# Estimates from a network trained on simulations

With ML-r2SCAN, we obtain for V_Al⁰ in Al2 Cd1 S4 (Fddd, #70) (Al-rich) a formation energy E_f of 6.08 eV. With ML-r2SCAN, we obtain for a neutral Tl vacancy in LiIn2Tl (Pcca) (Tl-rich) a formation energy E_f of 0.46 eV. With ML-r2SCAN, we obtain for V_Li⁰ in Li4 Pd9 S2 (P3̄, #147) (Li-rich) a formation energy E_f of 1.99 eV. Calculations on V_O⁰ in O2 Sr1 Zn1 (P3₁21, #152) (O-rich) with ML-r2SCAN yield a formation energy E_f of 4.51 eV. With ML-r2SCAN, we obtain for a neutral Cd vacancy in Cd2SnSiBr4 (Cmcm) (Cd-rich) a formation energy E_f of 0.69 eV. Calculations on V_C⁰ in Ti₃SiC₂ MAX phase (C-rich) with ML-r2SCAN yield a formation energy E_f of 2.53 eV. With ML-r2SCAN, we obtain for a neutral Ti vacancy in Ti2Fe21Pt6 (Fm-3m) (Ti-rich) a formation energy E_f of 2.56 eV. Calculations on V_O⁰ in O6 Si1 Tc2 (P4₂/mnm, #136) (O-rich) with ML-r2SCAN yield a formation energy E_f of 4.57 eV. Calculations on V_Hf⁰ in Ba6 Hf1 O8 (Fm3̄m, #225) (Hf-rich) with ML-r2SCAN yield a formation energy E_f of 15.23 eV. Calculations on Vac_O⁰ in Cr1 O6 Sn1 V1 (P4₂nm, #102) (O-rich) with ML-r²SCAN+U yield a formation energy E_f of 2.99 eV. With ML-r2SCAN, we obtain for V_O⁰ in Ge2 O8 Sn3 (P2₁, #4) (O-rich) a formation energy E_f of 3.20 eV. Calculations on V_Mg⁰ in Ca6 Cu4 Mg9 Y2 (Pnma, #62) (Mg-rich) with ML-r2SCAN yield a formation energy E_f of 0.85 eV. With ML-r2SCAN, we obtain for V_Zr⁰ in C8 Sn3 Zr9 (I4mm, #107) (Zr-rich) a formation energy E_f of 5.04 eV. Calculations on V_Re⁰ in Hf5 Re13 (P6̄m2, #187) (Re-rich) with ML-r2SCAN yield a formation energy E_f of 2.47 eV. With ML-PBEsol, we obtain for V_In⁰ in In28 La2 Pd15 Pt2 Rh3 (Imm2, #44) (In-rich) a formation energy E_f of 1.52 eV. With ML-r2SCAN, we obtain for a neutral Si vacancy in La7PrSi14Ge2 (C2/m) (Si-rich) a formation energy E_f of 0.18 eV.